Estimates, from a fitted model

# ML-estimated Debye temperature θ_D [K]; ML-estimated thermal conductivity [W/(m K)]; ML-estimated bulk modulus B [GPa]; ML-estimated linear thermal expansion coefficient [×10⁻⁶ K⁻¹]
GaPbAu: 146 25.1 73 19
SmSb2Pd: 229 10.5 83 15
Co4Ca2Te8: 215 1.78 51 16
CuSbS: 255 2.63 63 10
CuMg(SiO3)2: 609 5.1 110 7.7
Nb0.1Hf0.9: 190 14.3 103 7.6
YFeAsO0.91F0.09: 338 3.13 100 14
TaC2Sn2: 280 19.7 113 7.8